Estimated by a model fitted to DFT

When Ru migration by the interstitial mechanism in TiO2 [P42/mnm] (rutile, charge +3) is calculated with ML-r²SCAN, the migration barrier is 2.16 eV.

When a Ga_Zr-C_Zr pair in monoclinic ZrO₂ [P2₁/c] is calculated with ML-predicted HSE (remark: shallow levels aren't counted), the (−/3−) charge transition level above the VBM is 4.34 eV.

When an Oᵢ-Crᵢ pair in low quartz (SiO₂) is calculated with estimated HSE (remark: shallow levels aren't counted), the (+/0) charge transition level above the VBM is 3.11 eV.

We ran surrogate HSE on F on O's site next to interstitial K in alpha-Al2O3 [R-3c] and found that its complex binding energy for F_O′ + Kᵢ′ -> (F_O–Kᵢ)′′ (positive means attraction) is 1.42 eV.

We ran estimated HSE on a Naᵢ-V_O pair in monoclinic Ga₂O₃ and found that its complex binding energy for neutral defects (positive means attraction) is 0.16 eV.

When a Hᵢ-Feᵢ pair in ferroelectric orthorhombic HfO₂ is calculated with ML-estimated HSE (remark: shallow levels aren't counted), the (3+/2+) charge transition level above the VBM is 2.55 eV.

We ran ML-predicted HSE on Hf on Si's site next to a vacancy of Si in Si2N2O [Cmc21] (remark: shallow levels aren't counted) and found that its (+/0) charge transition level above the VBM is 1.19 eV.

We ran ML-estimated HSE on diffusion of the Mn_Sn-V_Sn complex in rutile SnO₂ (q=-3) and found that its migration barrier is 3.15 eV.

When a C self-interstitial paired with a substitutional Mn dopant in diamond (carbon) is calculated with ML-estimated HSE, the complex binding energy for Mn_C• + Cᵢ× -> (Mn_C–Cᵢ)• (positive means attraction) is 4.08 eV.

We ran ML-HSE on a Niᵢ-V_P pair in GaP (remark: shallow levels aren't counted) and found that its (+/0) charge transition level above the VBM is 0.98 eV.

When Fe on C's site next to interstitial F in 4H-SiC [P63mc] is calculated with ML-estimated HSE, the complex binding energy for Fe_C• + Fᵢ• -> (Fe_C–Fᵢ)•• (positive means attraction) is 1.28 eV.

When interstitial rhenium diffusion in MgO (q=+2) is calculated with ML-estimated r²SCAN, the migration barrier is 1.23 eV.

We ran ML-HSE on a Niᵢ-C_Ga pair in GaN and found that its complex binding energy for E_F at the CBM (positive means attraction) is 1.56 eV.

When Ba on Ga's site next to interstitial H in InGaZnO4 [P2/m] (an ordered alloy) is calculated with ML-estimated HSE, the complex binding energy for Ba_Ga• + Hᵢ• -> (Ba_Ga–Hᵢ)•• (positive means attraction) is 0.2 eV.

When a V_As-W_Ga pair in GaAs is calculated with ML-estimated HSE (remark: shallow levels aren't counted), the (2+/+) charge transition level above the VBM is 0.51 eV.

We ran ML-r²SCAN on diffusion of the Al_N-V_N complex in TiN and found that its migration barrier is 4.5 eV.

When a Kᵢ-Kᵢ pair in bixbyite In₂O₃ is calculated with ML-estimated HSE, the complex binding energy for neutral defects (positive means attraction) is -0.24 eV.

When a Cuᵢ-Cd_Si pair in hafnon (HfSiO₄) is calculated with ML-HSE, the complex binding energy for neutral defects (positive means attraction) is 7.83 eV.

When an Ag_Si-Ag_Si pair in zircon-type ZrSiO₄ is calculated with surrogate HSE, the complex binding energy for E_F at midgap (positive means attraction) is -1.37 eV.

When a Beᵢ-Cd_B pair in hexagonal BN is calculated with ML-predicted HSE (remark: shallow levels aren't counted), the (+/−) charge transition level above the VBM is 4.59 eV.

We ran ML-predicted HSE on a Sn_Al-S_N pair in AlN and found that its complex binding energy for S_N× + Sn_Al′ -> (S_N–Sn_Al)′ (positive means attraction) is 1 eV.

We ran ML-predicted HSE on Fe on B's site next to interstitial H in cubic BAs [F-43m] and found that its complex binding energy for E_F at midgap (positive means attraction) is 1.12 eV.

We ran ML-r²SCAN on diffusion of the Sr_Ga-V_Ga complex in GaSb (q=-4) and found that its migration barrier is 2.2 eV.

We ran estimated r²SCAN on diffusion of the S_O-V_O complex in rutile GeO₂ (q=0) and found that its migration barrier is 3.71 eV.

We ran surrogate HSE on an Asᵢ-O_As pair in CuAu-I ordered In₀.₅Ga₀.₅As [P4̄m2] (ordered arrangement of the alloy atoms) and found that its complex binding energy for O_As• + Asᵢ• -> (O_As–Asᵢ)•• (positive means attraction) is 0.42 eV.

When interstitial Be next to interstitial Na in beta-Si3N4 [P63/m] is calculated with surrogate HSE, the complex binding energy for Beᵢ•• + Naᵢ• -> (Beᵢ–Naᵢ)••• (positive means attraction) is -1.06 eV.

We ran surrogate HSE on a Si_Al-Ag_Al pair in rhombohedral AlLaO₃ [R3̄c] and found that its complex binding energy for E_F at the CBM (positive means attraction) is 0.48 eV.

When a V_Hf-La_Zr pair in ordered Hf₀.₅Zr₀.₅O₂ [Pc] (ordered arrangement of the alloy atoms) is calculated with surrogate HSE (remark: shallow levels aren't counted), the (3−/5−) charge transition level above the VBM is 2.27 eV.

When As on F's site next to Na on Ca's site in CaF2 [Fm-3m] is calculated with estimated HSE, the complex binding energy for neutral defects (positive means attraction) is 3.64 eV.

We ran surrogate HSE on a Zr_Zn-Cu_Zn pair in ZnO and found that its complex binding energy for E_F at midgap (positive means attraction) is 0.15 eV.